Cd$_{0.3125}$Mg$_{0.6875}$S$_{0.5625}$Te$_{0.4375}$/Cd$_{0.875}$Mg$_{0.125}$S$_{0.25}$Se$_{0.75}$ heterojunction grown on CdSe(001) | ML-HSE06 + spin-orbit coupling (remark: this method failed a lab check) | valence band offset E$_{v}$(Cd$_{0.3125}$Mg$_{0.6875}$S$_{0.5625}$Te$_{0.4375}$) − E$_{v}$(Cd$_{0.875}$Mg$_{0.125}$S$_{0.25}$Se$_{0.75}$) 0.3 eV
CaZnCo$_{6}$Ge$_{4}$ [Pm, No. 6] | ML-r2SCAN | shear modulus μ 68 GPa
Ta$_{3}$Au on a GaN(000-1) substrate | ML-r2SCAN with HSE06 band edges (remark: this method failed a lab check) | n-SBH 1.0 eV
Ga$_{0.9375}$Al$_{0.0625}$N/ZnO heterojunction grown on AlN(0001) | ML-HSE06 + spin-orbit coupling (remark: this method failed a lab check) | valence band offset E$_{v}$(Al$_{0.0625}$Ga$_{0.9375}$N) − E$_{v}$(ZnO) -0.2 eV
BiCdSe [Pmn2$_{1}$, No. 31] | ML-r2SCAN | shear modulus μ 11 GPa
La$_{6}$MgAl$_{5}$ [Cmmm, No. 65], (131) surface plane | ML-r2SCAN+rVV10 | γ$_{surf}$ 1.1 J m-2
Pd$_{2}$InS$_{3}$ [Pbca, No. 61] | ML-r2SCAN | predicted band gap E$_{g}$ 0.0 eV
face-centered cubic Pt(100) contact to chalcopyrite-type CuPN$_{2}$(110), fit 3 | ML-r2SCAN+rVV10 with HSE06 band edges (remark: this method failed a lab check) | n-SBH 2.1 eV
body-centered cubic Nb(100) contact to orthorhombic SrSi$_{6}$N$_{8}$(100), fit 3 | ML-r2SCAN+rVV10 with HSE06 band edges (remark: this method failed a lab check) | n-SBH 1.5 eV
BiSbS$_{4}$ [P4/n, No. 85] | ML-HSE06+D3 | predicted band gap E$_{g}$ 1.5 eV
Ba$_{2}$CuO$_{3}$ [Immm, No. 71], (010) surface plane | ML-r2SCAN+U | valence band maximum below the vacuum level 2.8 eV
amorphous La60Cu24Te16 oxide | ML-r2SCAN+rVV10 (remark: a learned potential made the glass) | formation energy -2.8 eV per atom
HfSi$_{2}$ on an AlP(001) substrate | ML-r2SCAN | interface energy per unit area 0.5 J m-2
Ba3Al2Ga2Bi2Te2 [P31m] | ML-r2SCAN+rVV10 | bare plasma frequency ω$_{pl}$ 1.5 eV
Mg$_{2}$Nb$_{10}$GaNi$_{18}$Mo$_{5}$ [P1, No. 1] | ML-r2SCAN | bare plasma frequency ω$_{pl}$ 2.1 eV
NiCo3 [Fm-3m], (110) surface | an ML model of the study of adsorption in HSE06 (starting from r2SCAN's structures) | HSE06 ΔE$_{ads}$(H) -0.6 eV
HgCd3Se4 [Pmn21] | ML-r2SCAN and r2SCAN+rVV10 | clamped-ion dielectric permittivity ε(∞) 7.5
AgBiW$_{2}$O$_{8}$ [I-4, No. 82] | ML-r2SCAN | average electron effective mass 1.5 m0
a-Si-La-Mg-O-N (cation ratio Si:La:Mg = 64:32:4, N/(N+O) = 0.34) | an ML model of a learned potential | ρ 4.1 g/cc
In(101)/single-layer MoS$_{2}$ junction | ML-r2SCAN+rVV10 with HSE06 band edges (remark: this method failed a lab check) | n-SBH 0.2 eV
Y$_{17}$Hf$_{6}$VO$_{36}$ [P1, No. 1] | ML-r2SCAN | predicted band gap E$_{g}$ 0.7 eV
PbZr3O2 [P4/mmm], (103) surface | ML-r2SCAN | γ$_{surf}$ 1.0 J m-2
CaNbN2 [#166], neutral nitrogen monovacancy, in the nitrogen-rich limit | ML-r2SCAN | formation energy E$_{f}$ 3.0 eV
YCu$_{5}$ on a ZnS(001) substrate | ML-r2SCAN | interface energy per unit area -0.4 J m-2